Surrogate-model predictions

crystal, method, remark, work of separation [J/m²]
film of cubic ZnTe(110) on tetragonal CuGaS2(110), ML-predicted r²SCAN+rVV10, -, 0.4
Cmcm Pd3Te2(010) on Pnma Co2Si(100), ML-predicted r²SCAN+rVV10, -, 3
film of CaCu5-type ThIr5(0001) on hexagonal Ta3AlC2(0001), ML-predicted r²SCAN+rVV10, -, 6.7
film of cubic YbHg(100) on NaCl-type KI(110), ML-predicted r²SCAN+rVV10, this method failed a lab check: work of separation, 0.4
P4/nmm ZrS(001) on Cmcm TaB(001), ML-predicted r²SCAN+rVV10, -, 2
film of cubic Ge(111) on cubic Rb2TeCl6(111), ML-predicted r²SCAN+rVV10, -, 0.4
Ni(111) on Sr-ended SrMoO3(001) (cubic perovskite structure), ML-predicted r²SCAN+rVV10, "this method has passed no lab check, and failed one on pairs that react", 1.5
Nb(110) on Si3N4(0001) (α-silicon nitride type), ML-predicted r²SCAN+rVV10, this method failed its lab check, 3
film of orthorhombic CrB(111) on P-AuBr(001), ML-predicted r²SCAN+rVV10, this method failed a lab check: work of separation, 0.5
Sc(0001) on γ-LiAlO2-structured LiAlO2(100), ML-predicted r²SCAN+rVV10, this method failed a lab check: a work of adhesion's change between two substrates, 1
Ni(111) on orthorhombic perovskite-structured LaScO3(100), ML-predicted r²SCAN+rVV10, this method failed a lab check: a work of adhesion's change between two substrates, 1.6
R-3m RbDyO2(10-14) on P21/m ZrS3(001), ML-predicted r²SCAN+rVV10, -, 0.5
Ta(110) on Sc-terminated aluminium diboride-structured ScB2(0001), ML-predicted r²SCAN+rVV10, "this method has passed no lab check, and failed one on pairs that react", 3.6
film of hexagonal MoP(0001) on orthorhombic FeP2(001), ML-predicted r²SCAN+rVV10, this method failed a lab check: work of separation, 4.6
film of AlB2-type ThNi2(0001) on MgCu2-type HfMo2(111), ML-predicted r²SCAN+rVV10, -, 4.9
film of δ-TaNi3(100) on tetragonal HfH2(112), ML-predicted r²SCAN+rVV10, -, 3.6
film of cubic YZn(110) on orthorhombic YAlO3(110), ML-predicted r²SCAN+rVV10, this method failed a lab check: work of separation, 1.9
film of rhombohedral CuAlO2(11-20) on orthorhombic Ge2ON2(100), ML-predicted r²SCAN+rVV10, -, 1.7
film of tetragonal Nb5Te4(110) on CsCl-type VTc(111), ML-predicted r²SCAN+rVV10, -, 2.3
film of face-centered cubic Pt(111) on tetragonal AgAlS2(103), ML-predicted r²SCAN+rVV10, this method failed a lab check: work of separation, 2.2
Cmcm CaAg(001) on Pm-3m BaNbO3(100), ML-predicted r²SCAN+rVV10, -, 1.6
film of α-Co2Si(100) on orthorhombic IrGe(011), ML-predicted r²SCAN+rVV10, -, 3.6
film of hexagonal ScTe(10-10) on cubic Fe(110), ML-predicted r²SCAN+rVV10, -, 1.5
Fm-3m Pb(100) on R-3c Al2O3(0001), ML-predicted r²SCAN+rVV10, this method failed a lab check: work of separation, 0.8